These notes report only estimates from a machine-learned model of what the named methods would give, not calculations or measurements. Some random noise has been added.

Surrogate DFT-r2SCAN | the magnesium-on-Si substitution placed at the NbAu₂ (relaxed from COD 1510446)-on-Si(111) interface (remark: an idealized interface) | segregation energy (minimum dopant energy over interface sites minus its energy within the semiconductor) | -2.6 eV
The surrogate DFT-r2SCAN impurity-modified work of separation for the interface between In(101) and rock salt-type ZrC(001) containing carbon impurities at 1.4e15 cm⁻² (remark: not checked against measurements) is 0.64 J/m^2.
Q: What is the surrogate DFT-r2SCAN segregation energy per atom (most stable interface position minus a position inside the semiconductor) for carbon substituting for Si at the buried interface of Zr₂Si (relaxed from COD 2310931)-covered Si(111) (remark: an idealized interface)? A: -0.67 eV.
For H_i–Ta_i in tetragonal ZrSiO4 (No. 141), surrogate DFT-HSE06 gives the binding energy (positive if they attract) (between neutral defects) as about 1.11 eV.
According to surrogate DFT-r2SCAN, the interface segregation energy for one sodium atom in an interstitial position at an interface site in the PdGa₅/Si(110) stack (remark: an idealized interface) equals -1.9 eV.
Entry for the F$_{i}$–N$_{i}$ center in cubic zinc telluride: surrogate DFT-HSE06 association energy (> 0 is attractive) for neutral defects = about 1.4 eV.
[surrogate r2SCAN+rVV10] The relaxed adhesion energy (work per area to split the interface, minimized over which surface keeps the impurity) for the Co(0001)/TaN(110) (rock salt type) stack with aluminum at 1/3 monolayer coverage between the layers (remark: this method has passed no lab check, and failed one on pairs that react) is 3.3 J/m^2.
The work of separation (relaxed separated slabs minus the joined interface, per unit area, with the impurity on its preferred side) obtained with surrogate DFT-r2SCAN for a film of Au(111) on FeSi-type CoSi(110) with 4.9e14 sulfur atoms per square centimetre at the interface (remark: not checked against measurements) is 0.6 J/m^2.
Our surrogate DFT-HSE06 estimate of the pair binding energy (neutral pair from neutral constituents, positive if bound) for a nearest-neighbor Cr(La)–V(La) pair in A-lanthanum sesquioxide is about 1.3 eV.
The surrogate DFT-r2SCAN result for the interfacial work of separation (both surfaces relaxed, impurity retained by the one that binds it more strongly) of the Pt(111)/rutile-type IrO₂(110) interface with chlorine impurities at 8.8e14 cm⁻² (remark: not checked against measurements) is 0.53 J/m^2.
For a vacancy–sodium defect pair ($\mathrm{V_{Ge}}$–$\mathrm{Na_{Ge}}$) in diamond-cubic Ge, the surrogate DFT-HSE06 pairing energy for neutral defects (isolated defects minus complex) is about 2.3 eV.
With the surrogate DFT-HSE06 functional, the binding energy of the added interstitial for the defect in diamond cubic elemental silicon made by adding lithium at an interstitial site to the dopant-decorated vacancy Zn3V (remark: all defects neutral) works out to 1.8 eV.
Property: separation energy per unit area (after relaxation, impurity kept on the side that minimizes the energy); system: RuAl(110) bonded to rock salt-type NaCl(110) with 13.7 sulfur atoms per square nanometre in between (remark: not checked against measurements); surrogate DFT-r2SCAN value: about 0.1 J/m^2.
When a nearest-neighbor Feᵢ–Au_{Ge} pair in diamond-cubic Ge is treated with surrogate DFT-HSE06, the binding energy for neutral pair from neutral constituents (isolated defects minus complex) is 0.98 eV.
We report the surrogate DFT-HSE06 binding energy for neutral defects (energy released on pairing) for sulfur replacing arsenic complexed with lithium replacing gallium in cubic gallium arsenide as 1.95 eV.
